Rough figures, taken from calculations and perturbed at random.

Approximate hybrid DFT (HSE06) predicts the binding energy of the complex (energy released on pairing) for (Al_{Si}–Al_{Si})× formed from Al_{Si}× + Al_{Si}× for the Al–Al complex (Al_{Si}–Al_{Si}) in sinoite (disilicon dinitride oxide) to be about 0.25 eV.
For reference, the approximate hybrid DFT (HSE06) binding energy of the complex (energy released on pairing) for (Al_{Zr}–Sr_{Hf})′ formed from Al_{Zr}′ + Sr_{Hf}× for Al on Zr's site next to Sr on Hf's site in HfZrO4 (Pc, an ordered alloy) (remark: the host may rearrange around Al_Zr–Sr_Hf(-1)) is 1.18 eV.
The approximate hybrid DFT (HSE06) result for the binding energy of the complex (energy released on pairing) for (V_{C}–Hᵢ)′ formed from V_{C}× + Hᵢ′ of the H–vacancy complex (Hᵢ–V_{C}) in 4H-silicon carbide is 1.7 eV.
For reference, the approximate DFT (r2SCAN) binding energy of the complex (energy released on pairing) for (Al_{Hf}–W_{Hf})•• formed from Al_{Hf}× + W_{Hf}•• for the W–Al complex (W_{Hf}–Al_{Hf}) in HZO (Pc, ordered alloy) is about 0.57 eV.
We report the approximate hybrid DFT (HSE06) binding energy of the complex (energy released on pairing) for (F_{O}–Lu_{Hf})′ formed from F_{O}× + Lu_{Hf}′ for the Lu–F complex (Lu_{Hf}–F_{O}) in monoclinic hafnia (P2₁/c) as 0.64 eV.
When the H–vacancy complex (Hᵢ–V_{O}) in cubic scandia (Ia-3) is treated with approximate hybrid DFT (HSE06), the binding energy of the complex (energy released on pairing) for (V_{O}–Hᵢ)′ formed from V_{O}× + Hᵢ′ is 0.1 eV.
Within approximate DFT (r2SCAN), the binding energy of the complex (energy released on pairing) for (Ge_{Zr}–Oᵢ)• formed from Ge_{Zr}× + Oᵢ• for Ge on Zr's site next to interstitial O in monoclinic ZrO2 (P21/c) comes to about 0.6 eV.
Note that the approximate DFT (r2SCAN) binding energy of the complex (energy released on pairing) for (C_{Ga}–Fᵢ)× formed from C_{Ga}• + Fᵢ′ for C on Ga's site next to interstitial F in wurtzite GaN (P63mc) (remark: C_Ga–F_i can rearrange into a lower defect; F_i can rearrange into a lower defect) is 1.7 eV.
The short answer is that the approximate DFT (r2SCAN) binding energy of the complex (energy released on pairing) for (V_{O}–Hᵢ)••• formed from V_{O}•• + Hᵢ• for the H–vacancy complex (Hᵢ–V_{O}) in rhombohedral LAO (R-3c) is about -0.5 eV.
The binding energy of the complex (energy released on pairing) for Fermi level in the middle of the gap that approximate hybrid DFT (HSE06) assigns to the vacancy–In complex (V_{Ga}–In_{Ga}) in gallium arsenide (remark: In_Ga–v_Ga can rearrange into a lower defect; v_Ga can rearrange into a lower defect) is about -0.2 eV.
Approximate hybrid DFT (HSE06) binding energy of the complex (energy released on pairing) for Fermi level in the middle of the gap for Si on Ga's site next to Sn on Ga's site in wurtzite GaN (P63mc): about -0.32 eV.
We consider the vacancy–Nb complex (V_{Hf}–Nb_{Hf}) in baddeleyite-type hafnia (remark: the host may rearrange around Nb_Hf–v_Hf(+1); Nb_Hf–v_Hf can rearrange into a lower defect; the host may rearrange around v_Hf(0)), for which the approximate DFT (r2SCAN) binding energy of the complex (energy released on pairing) for (Nb_{Hf}–V_{Hf})• formed from Nb_{Hf}• + V_{Hf}× is 0.6 eV.
